Estimates, from a fitted model

# ML-estimated E_g [eV]; ML-estimated incompressibility [gigapascals]; ML-estimated formation enthalpy [eV/atom]
Sb3N4.5O0.5 = 1.9 52 0.25
Cs1.93K0.07AgBiBr6 = 2.1 24 -1.26
V2Ba4S6O21 (#43) = 2.7 44 -2.26
KSiNbS5 = 1.9 25 -1.11
Si0.75Cd0.25 = 0.76 76 0.09
Ba2Si3Pd = 0.41 52 -0.66
K2.85Na0.15Sb (potassium sodium antimonide) = 1.1 14 -0.51
CaSe0.05Te0.95 = 3.7 41 -1.91